I4/mmm Ba4Sb2O(101) on P21212 As2SO6(001)
functional: ML-r²SCAN+rVV10
remark: this method failed a lab check
work per unit area to separate the interface into two free surfaces: 0.95 J/m2

GaAsSb (Sb content 50%)/InP heterojunction on GaP₀.₃₁₂₅Sb₀.₆₈₇₅(001)
functional: ML-HSE06 + spin-orbit coupling
remark: this method failed a lab check
conduction band discontinuity ΔEc (positive if higher in InP): -0.13 eV

Ti₄N₅ (I4/m)
functional: ML-r²SCAN, quasi-harmonic to first order
mean linear thermal expansion coefficient at room temperature from r2SCAN: 8.9 ×10⁻⁶ K⁻¹

(100)-oriented GaAgSe₂ surface (I4̄2d), from the bulk band edges
functional: ML-HSE
valence band maximum below the vacuum level: 6.15 eV